Task: estimate the ML-DFT (r2SCAN) result for OsTa on amorphous HfO2 (remark: a learned potential made the glass; this method failed a lab check).
Answer: effective work function 3.91 eV

Task: estimate the ML-DFT (r2SCAN) result for a Mo$_{3}$N gate on a-ZrO$_{2}$ (remark: a learned potential made the glass; this method failed a lab check).
Answer: effective work function 4.01 eV

Q: What does ML-DFT (r2SCAN) give for a W$_{3}$Au gate on a-Al$_{2}$O$_{3}$, with 2 interfacial O atoms per nm² (remark: a learned potential made the glass; this method failed a lab check)?
A: The effective work function is 4.54 eV.

Task: estimate the ML-DFT (r2SCAN) result for a Ru$_{3}$W gate on a-SiO$_{2}$ (remark: a learned potential made the glass; this method failed a lab check).
Answer: effective work function 4.30 eV

Task: estimate the ML-DFT (r2SCAN) result for an In$_{3}$Pt gate on a-ZrO$_{2}$ (remark: a learned potential made the glass; this method failed a lab check).
Answer: effective work function 4.00 eV

Task: estimate the ML-DFT (r2SCAN) result for a Ti$_{3}$Cd gate on a-HfO$_{2}$, with 4.5 interfacial O atoms per nm² (remark: a learned potential made the glass; this method failed a lab check).
Answer: effective work function 3.63 eV

Q: What does ML-DFT (r2SCAN) give for a SiTl gate on a-HfO$_{2}$ (remark: a learned potential made the glass; this method failed a lab check)?
A: The effective work function is 3.83 eV.

Q: What does ML-DFT (r2SCAN) give for IrZn on amorphous Al2O3 with 2 O/nm² between them (remark: a learned potential made the glass; this method failed a lab check)?
A: The effective work function is 4.66 eV.

Task: estimate the ML-DFT (r2SCAN) result for a crystalline MoNbC$_{2}$ gate on a-ZrO$_{2}$ (remark: a learned potential made the glass; this method failed a lab check).
Answer: effective work function 4.15 eV

Task: estimate the ML-DFT (r2SCAN) result for an Au$_{3}$Mo gate on a-SiO$_{2}$ (remark: a learned potential made the glass; this method failed a lab check).
Answer: effective work function 4.60 eV

Q: What does ML-DFT (r2SCAN) give for a crystalline Ti$_{3}$HfN$_{4}$ gate on a-HfSiO$_{4}$, with 4.5 interfacial O atoms per nm² (remark: a learned potential made the glass; this method failed a lab check)?
A: The effective work function is 5.15 eV.

Q: What does ML-DFT (r2SCAN) give for a crystalline VRhN$_{2}$ gate on a-Al$_{2}$O$_{3}$, with 4.5 interfacial O atoms per nm² (remark: a learned potential made the glass; this method failed a lab check)?
A: The effective work function is 5.69 eV.

Q: What does ML-DFT (r2SCAN) give for a Bi$_{3}$Co gate on a-SiO$_{2}$ (remark: a learned potential made the glass; this method failed a lab check)?
A: The effective work function is 4.03 eV.

Q: What does ML-DFT (r2SCAN) give for ScW on amorphous Al2O3 (remark: a learned potential made the glass; this method failed a lab check)?
A: The effective work function is 3.43 eV.

Task: estimate the ML-DFT (r2SCAN) result for CoSb on amorphous SiO2 (remark: a learned potential made the glass; this method failed a lab check).
Answer: effective work function 4.58 eV

Q: What does ML-DFT (r2SCAN) give for a crystalline Bi$_{3}$YC$_{4}$ gate on a-ZrO$_{2}$, with 7 interfacial O atoms per nm² (remark: a learned potential made the glass; this method failed a lab check)?
A: The effective work function is 4.21 eV.

Task: estimate the ML-DFT (r2SCAN) result for a Ba$_{3}$La gate on a-ZrO$_{2}$, with 4.5 interfacial O atoms per nm² (remark: a learned potential made the glass; this method failed a lab check).
Answer: effective work function 3.48 eV

Task: estimate the ML-DFT (r2SCAN) result for AuCr on amorphous ZrO2 (remark: a learned potential made the glass; this method failed a lab check).
Answer: effective work function 4.28 eV

Q: What does ML-DFT (r2SCAN) give for a crystalline Nb$_{3}$TaC$_{4}$ gate on a-HfO$_{2}$, with 2 interfacial O atoms per nm² (remark: a learned potential made the glass; this method failed a lab check)?
A: The effective work function is 4.87 eV.

Q: What does ML-DFT (r2SCAN) give for a crystalline MoW gate on a-ZrO$_{2}$, with 7 interfacial O atoms per nm² (remark: a learned potential made the glass; this method failed a lab check)?
A: The effective work function is 4.29 eV.

Task: estimate the ML-DFT (r2SCAN) result for a FeSi$_{3}$ gate on a-Al$_{2}$O$_{3}$ (remark: a learned potential made the glass; this method failed a lab check).
Answer: effective work function 4.14 eV

Q: What does ML-DFT (r2SCAN) give for an Ag$_{3}$Y gate on a-Al$_{2}$O$_{3}$, with 2 interfacial O atoms per nm² (remark: a learned potential made the glass; this method failed a lab check)?
A: The effective work function is 3.88 eV.

Task: estimate the ML-DFT (r2SCAN) result for a crystalline Tc$_{3}$Al gate on a-Al$_{2}$O$_{3}$ (remark: a learned potential made the glass; this method failed a lab check).
Answer: effective work function 4.47 eV

Q: What does ML-DFT (r2SCAN) give for TaSi on amorphous Al2O3 with 7 O/nm² between them (remark: a learned potential made the glass; this method failed a lab check)?
A: The effective work function is 4.53 eV.

Q: What does ML-DFT (r2SCAN) give for a NbSn gate on a-SiO$_{2}$ (remark: a learned potential made the glass; this method failed a lab check)?
A: The effective work function is 4.45 eV.

Task: estimate the ML-DFT (r2SCAN) result for a largely disordered Ru$_{3}$Au gate on a-ZrO$_{2}$, with 7 interfacial O atoms per nm² (remark: a learned potential made the glass; this method failed a lab check).
Answer: effective work function 5.73 eV

Task: estimate the ML-DFT (r2SCAN) result for a Tc$_{3}$Mo gate on a-ZrO$_{2}$ (remark: a learned potential made the glass; this method failed a lab check).
Answer: effective work function 4.17 eV

Task: estimate the ML-DFT (r2SCAN) result for a Co$_{3}$Ta gate on a-SiO$_{2}$ (remark: a learned potential made the glass; this method failed a lab check).
Answer: effective work function 4.19 eV

Q: What does ML-DFT (r2SCAN) give for Ni3Mn on amorphous SiO2 (remark: a learned potential made the glass; this method failed a lab check)?
A: The effective work function is 4.29 eV.

Q: What does ML-DFT (r2SCAN) give for a crystalline NbMoC$_{2}$ gate on a-HfO$_{2}$, with 2 interfacial O atoms per nm² (remark: a learned potential made the glass; this method failed a lab check)?
A: The effective work function is 5.22 eV.

Task: estimate the ML-DFT (r2SCAN) result for an AlSr gate on a-Al$_{2}$O$_{3}$ (remark: a learned potential made the glass; this method failed a lab check).
Answer: effective work function 3.27 eV

Q: What does ML-DFT (r2SCAN) give for a crystalline TaNi gate on a-HfO$_{2}$ (remark: a learned potential made the glass; this method failed a lab check)?
A: The effective work function is 3.96 eV.